Predictions of a model fitted to DFT for real and hypothetical materials.

[ML-r2SCAN+rVV10 with HSE06 band edges] CuAu(101) on Hf-ended SrHfO3(101) (orthorhombic perovskite structure): ΦBn = 2.90 eV
[ML-r2SCAN+U, with HSE06's ε∞] Sr2LaMo2O7 (P2/c): εs = 23.6
[ML-r2SCAN+U] LiMgFe₃TeO₈ (Cc, #9), 300 K: isotopically pure lattice thermal conductivity = 5.2 W/(m K)
[ML-r2SCAN+rVV10, without spin-orbit coupling, averaged at 300 K, over all directions] Si₃PH₉ (P2₁/c, #14): average effective mass of holes = 2.59 m_0